This document contains no calculations or measurements, only machine-learned estimates of what each named method would give. Some random noise has been added.

Modelling the Cr(110)-on-TiB(210) (FeB structure) interface carrying 8.9 atoms/nm² of Cl (remark: not checked against measurements) with ML-r2SCAN, one finds that the relaxed separation work (lower of the values for leaving the impurity on the film or on the substrate) is about 0.1 J/m2.
Entry for the Al(001)/TaSi2(0001) (C40 structure) interface after the addition of H at 8.1 atoms per nm² (remark: not checked against measurements): ML-r2SCAN interfacial work of separation = 1.6 J/m².
With the ML-r2SCAN functional, the relaxed work of separation (impurity left on the energetically preferred surface) for La(111) on W-ended tungsten carbide-type WC(0001) with 6.8 atoms/nm² of S between them (remark: not checked against measurements) works out to 1.9 J/m2.
For NiAl(110) deposited over 6.7 S atoms per square nanometre on Si-ended 312 MAX-type Ti3SiC2(0001) (remark: not checked against measurements), the relaxed film-substrate work of separation expected from ML-r2SCAN is 0.7 J/m².
For the work of adhesion (energy per area to part the interface into relaxed surfaces, leaving the impurity where the energy is lower) for In(101) deposited over 4.8e14 N atoms per square centimetre on rock salt-type ZrC(110) (remark: this method has passed no lab check, and failed one on pairs that react), the ML-r2SCAN+rVV10 value is 1.15 J/m².
ML-r2SCAN predicts the work of separation (relaxed, with the impurity staying on whichever surface gives the lower energy) for Cu(111) deposited over Cl at a coverage of 1/3 ML on pseudobrookite-type Ta3N5(011) (remark: not checked against measurements) to be about 0.53 J/m².
With exchange and correlation described by ML-r2SCAN, the work of separation after relaxation for Fe(110) bonded to O-ended delafossite-type PdCoO2(0001) with an amount of Cl equivalent to 0.17 ML in between (remark: not checked against measurements) is 1.1 J/m².
